Nb3K2SbO11 [C2]
functional: ML-hybrid DFT (HSE06)
ion-clamped dielectric constant: 4.2